| crystal | symmetry | method | result |
|---|---|---|---|
| Ra6Zn7F26 | C2/m | ML-HSE06 | high-frequency dielectric constant ε_∞ 2.4 |
| Ge₄S₆Si | Cc | ML-r2SCAN and r2SCAN+rVV10 | high-frequency dielectric constant ε_∞ 7.2 |
| Hg₅Mg₁₀Se₁₁Te₄ | Pmna | ML-HSE06 | high-frequency dielectric constant ε_∞ 5.9 |
| As₂PdS₄ | P2₁/c | ML-r2SCAN | high-frequency dielectric constant ε_∞ 8 |
| KBa5NaLaGaS9 | P-1 | ML-HSE06 | high-frequency dielectric constant ε_∞ 4.4 |
| Y2Ag3BiS6 | C2/m | ML-r2SCAN | clamped-ion permittivity ε_∞ computed with the r2SCAN functional 9 |
| Hg2ZnMnTe4 | I-42m | ML-r2SCAN | clamped-ion permittivity ε_∞ computed with the r2SCAN functional 10 |
| Na₂OPdSe | Cmc2₁ | ML-r2SCAN and r2SCAN+rVV10 | high-frequency dielectric constant ε_∞ 5.8 |